Values estimated by a neural network (not first-principles results):

We ran ML-r²SCAN, of the electrons alone, at long wavelengths on Sr2BiInS5 (#36) and found that its double refraction is 0.226.

When Sr2Ag2Bi2W3S13 (#11) is calculated with ML-hybrid DFT (HSE06), the double refraction is 0.248.